{"compound": "Cu3Ga3Te4Mg2", "space_group": "C2", "method": "ML-r²SCAN", "enthalpy of formation [eV atom⁻¹]": -0.39}
{"compound": "RbTa3N3F7", "space_group": "P21/c", "method": "ML-r²SCAN", "modulus of elasticity in shear [GPa]": 22.3}
{"compound": "Fe4AlGe", "space_group": "F-43m", "method": "ML-r²SCAN", "Drude plasma energy ħΩ_p [eV]": 4.35}
{"compound": "largely disordered PtIr on an Al2O3 substrate, with 2 O/nm² at the interface", "method": "ML-r²SCAN", "remark": "a learned potential made the glass", "rigid work of separation [J/m2]": 1.56}
{"compound": "Ba7Zr(LaO3)6", "space_group": "R-3", "method": "ML-r²SCAN", "remark": "without LO-TO splitting", "ω_max(Γ) [cm^-1]": 592}
{"compound": "Cu", "space_group": "Fm-3m", "system": "dilute Ca solute", "method": "ML-r²SCAN", "enthalpy of dissolution of the solute from its elemental form [eV]": 1.51}
{"compound": "KLa2NbS6(001) surface", "space_group": "C2/m", "method": "ML-r²SCAN", "IP [eV]": 4.31}
{"compound": "In0.4375Ga0.5625As/MgSe on GaAs(110)", "method": "ML-HSE06+SOC", "remark": "this method failed a lab check", "VBO (first layer − the second layer) [eV]": 1.93}
{"compound": "InAs3F18", "space_group": "P-3c1", "method": "ML-r²SCAN+rVV10", "electron effective mass [m_e]": 0.86}
{"compound": "TaB contact on 4H-SiC (000-1)", "method": "ML-r²SCAN", "interfacial energy γ [J/m2]": 3.03}
{"compound": "SiC (100) (F-43m)/Bi2Se3 (0001) (R-3m) heterointerface", "method": "ML-r²SCAN+rVV10 with HSE06 band edges", "VBO (film − the substrate) [eV]": -0.91}
{"compound": "HfNbN", "space_group": "P4/mmm", "system": "(001) surface", "method": "ML-r²SCAN", "electron work function [eV]": 2.89}
{"compound": "SnO (001) (P4/nmm)/BeTe (110) (F-43m)", "method": "ML-r²SCAN+rVV10", "remark": "this method failed a lab check", "W_sep [J/m2]": 0.18}
{"compound": "Ba4Fe8SnBi7(11-20) surface", "space_group": "R-3", "method": "ML-r²SCAN+rVV10", "electron work function [eV]": 3.32}
{"compound": "AlTa on a ZrO2 substrate", "method": "ML-r²SCAN", "remark": "a learned potential made the glass; this method failed a lab check", "effective work function (EWF) [eV]": 3.73}
{"compound": "Fd-3m ZnGa2O4(100) on Fm-3m BaO(100)", "method": "ML-r²SCAN+rVV10 with HSE06 band edges", "VBO (film − the substrate) [eV]": -2.46}
{"compound": "film of Pd5B2 (100) (C2/c) on SiC (110) (F-43m), coincidence cell 2", "method": "ML-r²SCAN+rVV10 with HSE06 band edges", "remark": "this method failed a lab check", "E_c − E_F at the interface [eV]": 0.73}
{"compound": "a-SnAlOx (Sn:Al = 66:34)", "method": "ML-r²SCAN+rVV10", "remark": "a learned potential made the glass", "energy of formation [eV atom⁻¹]": -2.17}
{"compound": "BaSi2O5 (100) (Pnma)/GeSb2Te4 (0001) (R-3m) heterointerface, coincidence cell 2", "method": "ML-r²SCAN+rVV10 with HSE06 band edges", "VBO (film − the substrate) [eV]": -1.74}
{"compound": "Na2ScCu4SbS8", "space_group": "I-4", "method": "ML-r²SCAN+rVV10", "modulus of elasticity in shear [GPa]": 13.7}
{"compound": "Ca2In2PN2", "space_group": "P2/m", "method": "ML-r²SCAN", "high-frequency dielectric constant ε_∞": 8.3}
{"compound": "Na4HfZrSe6", "space_group": "C2/c", "method": "ML-r²SCAN+rVV10", "enthalpy of formation [eV atom⁻¹]": -1.55}
{"compound": "YTiN2", "space_group": "P4/nmm", "method": "ML-r²SCAN", "Drude plasma energy ħΩ_p [eV]": 3.93}
{"compound": "rubidium orthophosphate", "space_group": "Pnma", "system": "diffusion of interstitial O, ion charge: 1, path: the easiest", "method": "ML-HSE06 on a learned potential's paths", "diffusion barrier [eV]": 0.42}
{"compound": "copper indium oxide", "space_group": "R-3m", "system": "I_O defect, growth conditions most conducive to defect formation", "method": "ML-r²SCAN with HSE06 band edges", "remark": "further charges may be stable", "defect formation energy with E_F halfway between the VBM and CBM [eV]": 3.30}
{"compound": "Mn2Ga3CuS3O3", "space_group": "I-4", "method": "ML-r²SCAN", "electron effective mass [m_e]": 0.33}
{"compound": "Ba2CaTe3", "space_group": "P-3m1", "system": "Sb_Te defect", "method": "ML-r²SCAN+rVV10 with HSE06 band edges", "remark": "further charges may be stable", "(0/-) charge transition level above the VBM [eV]": 0.91}
{"compound": "CaSi6N8", "space_group": "Imm2", "system": "neutral N vacancy, N-rich", "method": "ML-r²SCAN", "E_form [eV]": 4.57}
{"compound": "MgAs(010) surface", "space_group": "Pbca", "system": "from the bulk band edges", "method": "ML-HSE", "IP [eV]": 4.82}
{"compound": "Ga(010) on In2O3(01−12) (corundum structure)", "method": "ML-r²SCAN+rVV10 with HSE06 band edges", "E_c − E_F at the interface [eV]": -0.43}
{"compound": "Na4CaHf3O9", "space_group": "P2", "method": "ML-r²SCAN", "enthalpy of formation [eV atom⁻¹]": -3.08}
{"compound": "Be8Hg7MoSe8S8", "space_group": "Cc", "method": "ML-r²SCAN+rVV10", "modulus of elasticity in shear [GPa]": 25.2}